Machine-learning estimates for real and hypothetical materials (not simulated directly).

| Formula | Space group | Method | Shear modulus G [GPa] |
|---|---|---|---|
| NiIn3O6 | P-31m | ML-r²SCAN+U | 58 |
| Mn13Si2 | P-1 | ML-r2SCAN | 57 |
| KNaAgSbS4 | I-4 | ML-r²SCAN+rVV10 | 10.4 |
| Na2CaGeO4 | I-42m | ML-r2SCAN | 28.6 |